Crystal	Functional	Remark	ΔE_f [eV per atom]
amorphous Si51Zr31Ti18 oxide	ML-r2SCAN+rVV10	a learned potential made the glass	-3.21
amorphous Si82Fe18 oxide	ML-r2SCAN+rVV10	a learned potential made the glass	-2.86
Al58C34Hf8 glass (1.921 g/cm3)	ML-r2SCAN+rVV10	a learned potential made the glass	0.09
amorphous Hf48In32Ga13Fe7 oxide	ML-r2SCAN+rVV10	a learned potential made the glass	-2.84
amorphous B41N54P5	ML-r²SCAN	a learned potential made the glass	-1.12
amorphous Ta0.7Mg0.3O2.05	ML-r2SCAN+rVV10	a learned potential made the glass	-3.04
amorphous Si54Fe46 oxide	ML-r2SCAN+rVV10	a learned potential made the glass	-2.64
amorphous Co71W29	ML-r²SCAN	a learned potential made the glass	0.25
amorphous Si0.8B0.2OxNy (N/(N+O) = 0.49)	ML-r2SCAN+rVV10	a learned potential made the glass	-1.87
amorphous Si0.9Nb0.1O2.05	ML-r2SCAN+rVV10	a learned potential made the glass	-2.96
amorphous Zr0.92Sn0.08O2	ML-r2SCAN+rVV10	a learned potential made the glass	-3.51
amorphous Al46Si18Te36	ML-r2SCAN+rVV10	a learned potential made the glass	-0.18
B5Co66Nb11Si18 glass	ML-r²SCAN	a learned potential made the glass	-0.11
amorphous Ag14Sb39Se47	ML-r2SCAN+rVV10	a learned potential made the glass	-0.10
amorphous B0.41Zn0.26Al0.17La0.16O1.37	ML-r2SCAN+rVV10	a learned potential made the glass	-2.70
amorphous Ca0.92La0.08O1.04	ML-r2SCAN+rVV10	a learned potential made the glass	-2.98